Provenance: each value below was estimated by a machine-learned model emulating the named method, and none was calculated or measured. Some random noise has been added.

For a system consisting of a phosphorus–zinc defect pair (P_{Te}–Zn_{i}) in cubic CdTe, the ML-predicted hybrid DFT (HSE06) pairing energy (energy cost of separating the pair) for neutral pair from neutral constituents is about 1.6 eV.
The entry for an extra oxygen atom between lattice sites at the interface of a-Y2O3 on Si(100) (remark: an idealized interface; a learned potential made the glass) records the ML-predicted DFT (r2SCAN) dopant segregation energy as about -1.1 eV.
Question: For the NiAl(110)/NiSi(111) (MnP type) boundary decorated with 5.3e14 titanium atoms per square centimetre (remark: not checked against measurements), what is the work of separation in ML-predicted DFT (r2SCAN)? Answer: 2.30 J/m2.
Q: What is the ML-predicted DFT (r2SCAN) segregation energy (negative when the best interface site is more stable than a site inside the semiconductor) for an extra aluminum atom between lattice sites at the buried interface of W-covered Ge(111) (remark: an idealized interface)? A: about -2.64 eV.
If you need the work of adhesion (energy per area to part the interface into relaxed surfaces, leaving the impurity where the energy is lower) for Pt(001) bonded to WO3(001) (monoclinic tungsten trioxide type) with 10.2 sulfur atoms per square nanometre in between (remark: not checked against measurements), ML-predicted DFT (r2SCAN) gives 0.0 J/m2.
Q: What is the ML-predicted DFT (r2SCAN) relaxed separation work for the Cu(111)/Al2O3(11-20) (corundum structure) boundary decorated with magnesium at a coverage of 1/3 ML (remark: not checked against measurements)? A: 1.33 J/m2.
The entry for a single tungsten interstitial placed at the a-Ta0.7La0.3O2.2-on-Si(100) interface (remark: an idealized interface; a learned potential made the glass) records the ML-predicted DFT (r2SCAN) interface segregation energy as 0.26 eV.
The short answer is that the ML-predicted hybrid DFT (HSE06) pair binding strength (energy by which the neutral pair lies below its separate neutral constituents) for an added titanium atom on top of the layer in the first coordination shell of substitutional chlorine on the S site in monolayer WS2 is about 3.1 eV.
Going by ML-predicted DFT (r2SCAN), the interface segregation energy (lowest-energy interface site minus semiconductor bulk site) for substitutional gallium where LaPt2 (relaxed from COD 1523578) meets Ge(111) (remark: an idealized interface) should be -0.22 eV.
Evaluating the interfacial work of separation for In(101) on ZrO2(001) (baddeleyite structure) with hydrogen at 1/2 monolayer coverage trapped beneath the film (remark: not checked against measurements) with ML-predicted DFT (r2SCAN) gives 0.3 J/m2.
